Estimates, from a fitted model

# ML-estimated thermal conductivity [W/(cm K)]; ML-estimated Young modulus [GPa]; ML-estimated rigidity [GPa]
Cd$_{0.33}$Hg$_{0.67}$Te = 0.010 38.6 14.6
SnCu$_2$ = 0.9 109 39.6
Na$_2$MnSi$_2$S$_6$ = 0.015 36.5 14.3
K$_{10}$Bi$_2$As$_4$I$_2$O$_{25}$ = 0.010 45.7 17.9
Li$_3$N$_{0.8}$O$_{0.2}$ = 0.048 89 36.7
As$_7$Be$_3$MnNa$_{13}$ = 0.018 38.9 16.0
R-3m SrAg4P2 = 0.11 68 25.5
K$_2$SnH$_2$Cl$_4$S = 0.0062 18.9 7.5